| Formula | Symmetry | Case | Theory | Remark | Result |
|---|---|---|---|---|---|
| Ga0.25Al0.75P/ZnS heterojunction (substrate: AlP(001)) | - | - | ML-HSE06 + spin-orbit coupling | this method failed a lab check | conduction-band edge of ZnS above that of Al0.75Ga0.25P 0.29 eV |
| Cu(111)/Hf-terminated SrHfO3(010) interface | - | - | ML-r2SCAN+rVV10 | this method failed a lab check | ideal work of separation 1.17 J m⁻² |
| β-Ga1.25Al0.75O3/β-AlGaO3 heterojunction (substrate: β-Ga2O3(010)) | - | - | an ML model of a dielectric-dependent hybrid + spin-orbit coupling | this method failed a lab check | conduction-band edge of β-AlGaO3 above that of β-Al0.75Ga1.25O3 0.31 eV |
| Fe6Al2C | I4/mmm | - | ML-r²SCAN | - | plasma frequency 2.78 eV |
| As3Ni4Se5 | #146 | - | ML-r²SCAN | - | bulk modulus B 97 GPa |
| C2/m TaTe2(20-1)/Cmc2_1 Bi2GeO5(110) junction, fit 2 | - | - | ML-r2SCAN+rVV10 | this method failed a lab check | ideal work of separation 0.27 J m⁻² |
| Fm-3m LiF(100)/I4/mmm Ca2ZnN2(001) stack | - | - | ML-r2SCAN+rVV10 with HSE06 band edges | - | valence-band edge of LiF above that of Ca2ZnN2 -6.22 eV |
| Al3Mn2Sr(101) | #63 | - | ML-RPBE | - | RPBE adsorption energy of H -0.45 eV |
| Al6Cu2Ga4O17 | #8 | T/K = 300 | ML-r²SCAN | - | isotopically pure lattice thermal conductivity 4.4 W/m·K |
| KS4Ta | #15 | - | ML-r2SCAN+rVV10 | - | formation energy from the elements -1.06 eV atom⁻¹ |
| amorphous Ti0.72Nb0.15La0.13O2.01 | - | - | ML-r2SCAN+rVV10 | a learned potential made the glass | ΔEf -3.32 eV atom⁻¹ |
| Br2DyLuMo2O8 | #31 | neutral oxygen monovacancy, O-rich | ML-r²SCAN | - | formation energy E_f 4.82 eV |
| I4/mcm V5Si3(110)/P4/nmm PbBrF(001) junction | - | - | ML-r2SCAN+rVV10 | this method failed a lab check | ideal work of separation 0.99 J m⁻² |
| MnTa2Ti4Zr | #160 | - | ML-r²SCAN | - | estimated E_gap 0.00 eV |
| Ba5O9Sn2(110) | #136 | - | ML-r²SCAN | - | surface energy σ 0.86 J m⁻² |
| P42/n Hf3Ge(100) on R3m InSe(0001) | - | - | ML-r2SCAN+rVV10 | this method failed a lab check | ideal work of separation 2.16 J m⁻² |